Estimates for ideal, clean interfaces

1. TaC (100)/YNiBi (100) interface: estimated r2SCAN+rVV10 (remark: this method failed a lab check: work of separation) interface separation energy 1.84 J/m²
2. Hf (0001)/C (110) (diamond structure): estimated r2SCAN+rVV10 (remark: this method failed its lab check) work of interfacial separation per unit area 5.8 J/m²
3. PbF2 (110)/BaPbO3 (100) interface: estimated r2SCAN+rVV10 interface separation energy 0.74 J/m²
4. PdTe (10-11)/AgScO2 (01-12) interface: estimated r2SCAN+rVV10 (remark: this method failed a lab check: work of separation) interface separation energy 0.61 J/m²
5. BaSiF6 (11-20)/Li2S (111) interface: estimated r2SCAN+rVV10 interface separation energy 0.39 J/m²
6. Cmcm FeAl6(100) on P213 CoSi(110): estimated r2SCAN+rVV10 interface separation energy 2.98 J/m²
7. TaC (100)/BaCl2 (100) interface: estimated r2SCAN+rVV10 (remark: this method failed a lab check: work of separation) interface separation energy 0.56 J/m²
8. P63/mmc Nb2GaC(0001) on Pnma PdGe(011): estimated r2SCAN+rVV10 interface separation energy 3.55 J/m²
9. La(001) on Al-ended LiAlO2(101) (γ-LiAlO2 structure): estimated r2SCAN+rVV10 (remark: this method failed a lab check: a work of adhesion's change between two substrates) work of interfacial separation per unit area 2.01 J/m²
10. Cu (100)/PdCoO2 (0001) interface: estimated r2SCAN+rVV10 interface separation energy 4.52 J/m²
11. Ti3Se4 (10-10)/Nb3Si2 (100) interface: estimated r2SCAN+rVV10 interface separation energy 2.57 J/m²
12. Ti6O (0001)/rhombohedral Ga2O3 (0001) interface: estimated r2SCAN+rVV10 (remark: this method failed a lab check: work of separation) interface separation energy 3.06 J/m²
13. NbP (001)/CuInS2 (101) interface: estimated r2SCAN+rVV10 (remark: this method failed a lab check: work of separation) interface separation energy 2.7 J/m²
14. Pnma SrSnO3(001) on Fddd Ag2SeO4(011): estimated r2SCAN+rVV10 interface separation energy 1.34 J/m²
15. YMg (110)/B13C2 (01-15) interface: estimated r2SCAN+rVV10 interface separation energy 3.69 J/m²
16. RbBr (100)/BeSiN2 (010) interface: estimated r2SCAN+rVV10 interface separation energy 0.65 J/m²